- Al2GeWO8 (space group I-4): ML-DFT (r2SCAN) energy difference between the first and second conduction bands 0.46 eV
- Li4Ge(NH2)6 (space group C2221): ML-DFT (r2SCAN) energy difference between the first and second conduction bands 1.24 eV